Estimates, from a fitted model

For each compound: ML-estimated fundamental gap [eV]; ML-estimated highest Γ-point phonon frequency [wavenumbers]; ML-estimated thermal conductivity κ [W/mK]; ML-estimated static permittivity
EuY2O4 is 2.7 570 2.9 16.8
Zn0.95In0.05S is 3.5 330 9 8.6
AlVZn2O6 (P-1, No. 2) is 3.1 910 2.9 10.6
KSmZnSe3 is 2.5 230 1.2 11.7
CdCr2SSe3 is 1.4 340 2.8 11.5
Cs0.6K0.4Br is 6.8 110 1.0 5.6
Fe2Cd3Ge3O12 is 2.5 800 4.5 13.0
CaHo2CuO5 is 2.4 700 2.6 15.8
K3Mo2Cl0.05Br8.95 is 2.4 260 0.8 7.1
Cd0.7Be0.3Te is 2.2 440 1.9 10.0
PbBiO1.9Te0.1I is 2.1 490 0.65 40.6
Cu1.99Cr0.01HgI4 is 1.9 170 0.8 8.5
CaNa2GeO4 is 4.8 760 3.6 8.7
CsPbBr1.15Cl1.85 is 2.7 160 0.37 24.7
CoH2SeO5 is 3.6 2300 2.3 6.9
Rb2PdBr4 is 1.8 240 1.0 4.96
MnZn2N3 is 1.4 730 10 15.7
Ba2In1.9Cr0.1Se5 (Pbca) is 1.9 260 0.61 13.2
Cd0.75AgHg0.25PS3 is 2.4 530 0.56 11.2
Zr1.116As0.744CuS4 is 1.4 400 1.4 21.4
Mo0.97Pd0.03S2 is 1.8 470 70 12.6
Zr6O11 is 5.2 730 8 20.6
Zr3In4Se15 is 1.1 260 1.5 24.7
P2PdBr8 is 2.2 490 1.0 5.6